ML estimates for real and hypothetical materials (not calculations):

Pr5Si3C in P63/mcm
functional: ML-r2SCAN meta-GGA
unscreened plasma frequency: 1.8 eV

rhombohedral Sr$_{2}$AgCu intermetallic in R3m
functional: ML-r2SCAN+rVV10
unscreened plasma frequency: 4.1 eV